Approximate values: calculated results with some random noise added.

For a system consisting of V_O-mediated C_O diffusion in θ-Al2O3 (q = -2) (remark: At the highest saddle the closed shell isn't the lowest electronic state), the approximate r2SCAN upper-bound migration energy Em parallel to the (1 0 0) plane is about 4.71 eV.
For β-AlIn0.25Ga0.75O3/β-Al0.75In0.5Ga0.75O3 on β-Ga2O3(010) (remark: this method failed a lab check: barrier for holes), the hole barrier from β-AlIn0.25Ga0.75O3 into β-Al0.75In0.5Ga0.75O3 at the approximate dielectric-dependent hybrid + SOC level of theory is 0.0 eV.
Based on approximate HSE06 + SOC, the change in electron Schottky barrier height for the phosphorus dopant replacing germanium at site 3 of atomic plane 5 (coordinated by 2 Ge and 2 Si) at the interface between Si0.5Ge0.5 and amorphous Ti0.50(Si,Ge)0.50, sample 22 is estimated at -1.03 eV.
Result for an interstitial H atom next to Zr incorporated on the Y sublattice (H_i–Zr_Y) in cubic O3Y2, approximate r2SCAN level, complex binding energy for (Zr_Y-H_i)^-2 from Zr_Y^-1 + H_i^-1 (positive if bound): -0.7 eV.
Applied to Ag migration by the vacancy mechanism in Rh (Fm-3m, fcc, on Rh's site, paired with a vacancy of Rh), approximate r2SCAN gives the Em (3D) as about 1.71 eV.
Modelling O (interstitial) at the boundary between the GaAs layer and the underlying Ge(110) (1.46×10¹⁴ per cm²) with approximate r2SCAN, one finds that the energy to transfer the dopant from the GaAs interior to the interface is -0.7 eV.
Modelling Ga replacing Al or In at the interface of In0.5Al0.5As grown on InP(001) (1.43×10¹⁴ per cm²) with approximate HSE06, one finds that the energy to transfer the dopant from the InP interior to the interface is about -0.01 eV.
The approximate r2SCAN with HSE06 band edges value of the p-type SBH for Ta3Mo on amorphous ZrO2 (remark: a learned potential made the glass; doubtful) is 3.87 eV.
In the approximate PBE0 description of C on Al's site next to Mg on Al's site in α-Al2O3 (R-3c) (remark: C_Al–Mg_Al(-5) has rearranged away from the named sites; the host may rearrange around C_Al–Mg_Al(-5); some electrons of C_Al–Mg_Al(-5) may be the host's own; C_Al–Mg_Al(-5) may not be converged; C_Al–Mg_Al(-6) can rearrange into a lower defect; C_Al–Mg_Al(-6) has rearranged away from the named sites; the host may rearrange around C_Al–Mg_Al(-6); some electrons of C_Al–Mg_Al(-6) may be the host's own; C_Al–Mg_Al(-6) may not be converged), the transition level ε(−6/−5) measured from the VBM is 7.9 eV.
With the approximate HSE06 functional, the transition level ε(+1/+3) measured from the VBM for F on O's site next to a vacancy of O in wurtzite ZnO (P63mc) works out to 1.24 eV.
With the approximate HSE06 functional, the transition level ε(0/+2) measured down from the CBM for Sn incorporated on the Si sublattice next to C incorporated on the O sublattice (Sn_Si–C_O) in α-quartz O2Si (remark: C_O–Sn_Si(+2) may not be converged; the host may rearrange around C_O–Sn_Si(+2)) works out to about 4.6 eV.
The entry for Mn replacing Ga or In at the interface of In0.5Ga0.5P grown on GaAs(001) (1.56×10¹⁴ per cm²) records the approximate r2SCAN energy to transfer the dopant from the In0.5Ga0.5P interior to the interface as about -0.05 eV.
Approximate HSE06 | Se incorporated on the S sublattice next to C incorporated on the S sublattice (Se_S–C_S) in 2H-MoS2 (remark: C_S–Se_S(-1) has its parts in two layers) | complex binding energy for (C_S-Se_S)^-1 from C_S^-1 + Se_S^0 (positive if bound) | 0.18 eV
The Wad (unrelaxed) for ML PdSe2 on a Cd(10-10) electrode, according to approximate r2SCAN+rVV10, is about 1.1 J/m2.
System: Cl migration by the interstitial mechanism in ZrSiO4 (I41/amd, zircon-type, charge -1) (remark: In r2SCAN a form with the displaced host atom further from the guest, or the host further rearranged, lies up to 0.5 eV below the lowest compact form); functional: approximate HSE06; migration barrier along [0 0 1]: 0.3 eV.
